Surrogate-model predictions

When Sr on Zr's site next to a vacancy of Zr in monoclinic ZrO2 (P21/c) is calculated with ML-HSE06, the neutral binding energy is 1.67 eV. When an interstitial Cl atom directly beside one S atom in place of a host As atom in zinc-blende GaAs (F-43m) is calculated with ML-predicted HSE06, the fixed-charge binding energy (q = 0) is 0.75 eV. We ran ML-HSE06 on a single Y atom replacing Ga and a single H interstitial side by side in wurtzite GaN (P63mc) and found that its fixed-charge binding energy for Y_Ga(0) + H_i(+1) → Y_Ga–H_i(+1) is 0.54 eV. We ran estimated HSE06 on Na substituting for Sn directly beside substitutional F on the O site in rutile SnO2 and found that its binding energy in the neutral charge state is 3.56 eV. When interstitial Fe beside a C_i interstitial in silicon is calculated with ML-predicted HSE06, the fixed-charge binding energy (q = +1) is 1.09 eV. When substitutional Fe on the B site paired with Si occupying one N site at nearest-neighbour distance in c-BN is calculated with ML-predicted HSE06, the charge-conserving binding energy for Fe_B(0) + Si_N(+1) → Fe_B–Si_N(+1) is 1.64 eV. We ran ML-predicted HSE06 on an extra Cl atom between lattice sites directly beside a single P atom replacing Mo in bulk 2H-MoS2 and found that its binding energy (positive if they attract) (P_Mo(-1) + Cl_i(+1) → P_Mo–Cl_i(0)) is 1.29 eV. When Sn on Si's site next to interstitial K in α-quartz SiO2 (P3221) is calculated with surrogate HSE06, the complex binding energy for total charge -1 is 3.42 eV. We ran ML-HSE06 on C on O's site next to Li on Al's site in α-Al2O3 and found that its charge-neutral pair binding energy is 5.65 eV. When P on Hf's site next to Ti on Hf's site in monoclinic HfO2 is calculated with ML-estimated HSE06, the binding energy (positive if they attract) (Fermi level at the host's own trapped hole's level) is 0.48 eV. When a complex of the Be_Ga substitutional defect and substitutional Ta on the Ga site at nearest-neighbour separation in zinc-blende GaP is calculated with surrogate HSE06, the neutral complex dissociation energy is 1.73 eV. We ran surrogate HSE06 on a single Zn atom replacing O paired with Sr substituting for In at nearest-neighbour distance in InGaZnO4 (P2/m) (an ordered alloy) and found that its binding energy (positive if they attract) (Fermi level at the conduction band's bottom) is -0.35 eV. When Mg on Si's site next to Sn on C's site in 4H-SiC is calculated with estimated HSE06, the fixed-charge binding energy (q = +3) is 2.18 eV. When a single Be atom replacing In with substitutional I on the O site as its nearest neighbour in bixbyite In2O3 is calculated with ML-estimated HSE06, the defect-pair binding energy for Be_In(+1) + I_O(+2) → Be_In–I_O(+3) is 2.2 eV. We ran estimated HSE06 on a Ga vacancy next to an extra, interstitial Ni atom in β-Ga2O3 and found that its reaction energy gain for v_Ga(-1) + Ni_i(+2) → v_Ga–Ni_i(+1) is 3.05 eV. When the Sn-on-Al substitution adjacent to one Sb atom in place of a host Al atom in wurtzite AlN (P63mc) is calculated with ML-predicted HSE06, the energy gain upon Sb_Al(+2) + Sn_Al(+1) → Sb_Al–Sn_Al(+3) is -1.09 eV.